orthorhombic CaAl$_2$HfO$_6$ (No. 60) / ML-r²SCAN+SOC / valence-band spin splitting: 0.00 meV